Rough figures, taken from calculations and perturbed at random

approximate HSE06 gives a nearest-neighbor pair of nitrogen replacing an oxygen atom and aluminum substituting for hafnium in polar orthorhombic HfO2 a +3/+1 charge-state transition energy above the VBM of 2.49 eV.